ML estimates for known or invented materials

## solid solution of cadmium in copper at a temperature of 900 K
ML-DFT (r2SCAN) results
free energy of segregation to grain boundaries: -0.49 eV

## solid solution of phosphorus in aluminum at a temperature of 600 K
ML-DFT (r2SCAN) results
free energy of segregation to grain boundaries: -0.58 eV

## solid solution of beryllium in platinum at a temperature of 500 K
ML-DFT (r2SCAN) results
free energy of segregation to grain boundaries: -0.41 eV

## Ba in Ta at 650 K
ML-DFT (r2SCAN) results
free energy of segregation to grain boundaries: -1.68 eV

## Sc in Cu at 700 K
ML-DFT (r2SCAN) results
free energy of segregation to grain boundaries: -0.80 eV

## Li in Cu at 900 K
ML-DFT (r2SCAN) results
free energy of segregation to grain boundaries: -0.23 eV

## solid solution of mercury in nickel at a temperature of 600 K
ML-DFT (r2SCAN) results
free energy of segregation to grain boundaries: -0.80 eV

## Rh in Al at 500 K
ML-DFT (r2SCAN) results
free energy of segregation to grain boundaries: -0.51 eV

## N in Cu at 700 K
ML-DFT (r2SCAN) results
free energy of segregation to grain boundaries: -0.59 eV

## Sr in Pd at 600 K
ML-DFT (r2SCAN) results
free energy of segregation to grain boundaries: -1.07 eV

## solid solution of beryllium in copper at a temperature of 650 K
ML-DFT (r2SCAN) results
free energy of segregation to grain boundaries: -0.40 eV

## solid solution of rhodium in copper at a temperature of 500 K
ML-DFT (r2SCAN) results
free energy of segregation to grain boundaries: -0.13 eV

## solid solution of osmium in nickel at a temperature of 900 K
ML-DFT (r2SCAN) results
free energy of segregation to grain boundaries: -0.15 eV

## O in Ag at 650 K
ML-DFT (r2SCAN) results
free energy of segregation to grain boundaries: -0.35 eV

## Na in Au at 450 K
ML-DFT (r2SCAN) results
free energy of segregation to grain boundaries: -0.26 eV

## solid solution of barium in silver at a temperature of 600 K
ML-DFT (r2SCAN) results
free energy of segregation to grain boundaries: -1.36 eV

## solid solution of hafnium in nickel at a temperature of 600 K
ML-DFT (r2SCAN) results
free energy of segregation to grain boundaries: -0.90 eV

## solid solution of lead in iridium at a temperature of 700 K
ML-DFT (r2SCAN) results
free energy of segregation to grain boundaries: -1.30 eV

## solid solution of aluminum in palladium at a temperature of 850 K
ML-DFT (r2SCAN) results
free energy of segregation to grain boundaries: -0.16 eV

## solid solution of tin in aluminum at a temperature of 900 K
ML-DFT (r2SCAN) results
free energy of segregation to grain boundaries: -0.64 eV

## solid solution of lithium in ruthenium at a temperature of 900 K
ML-DFT (r2SCAN) results
free energy of segregation to grain boundaries: -0.49 eV

## solid solution of zirconium in nickel at a temperature of 700 K
ML-DFT (r2SCAN) results
free energy of segregation to grain boundaries: -1.13 eV

## solid solution of thallium in copper at a temperature of 500 K
ML-DFT (r2SCAN) results
free energy of segregation to grain boundaries: -0.75 eV

## Y in Al at 900 K
ML-DFT (r2SCAN) results
free energy of segregation to grain boundaries: -0.90 eV

## solid solution of lithium in copper at a temperature of 450 K
ML-DFT (r2SCAN) results
free energy of segregation to grain boundaries: -0.26 eV

## Au in Al at 900 K
ML-DFT (r2SCAN) results
free energy of segregation to grain boundaries: -0.43 eV

## solid solution of manganese in silver at a temperature of 800 K
ML-DFT (r2SCAN) results
free energy of segregation to grain boundaries: -0.01 eV

## Hg in hcp Co at 650 K
ML-DFT (r2SCAN) results
free energy of segregation to grain boundaries: -0.63 eV

## solid solution of gallium in silver at a temperature of 400 K
ML-DFT (r2SCAN) results
free energy of segregation to grain boundaries: -0.18 eV

## C in Rh at 900 K
ML-DFT (r2SCAN) results
free energy of segregation to grain boundaries: -0.72 eV

## solid solution of manganese in molybdenum at a temperature of 400 K
ML-DFT (r2SCAN) results
free energy of segregation to grain boundaries: -0.44 eV

## Rh in hcp Co at 800 K
ML-DFT (r2SCAN) results
free energy of segregation to grain boundaries: -0.18 eV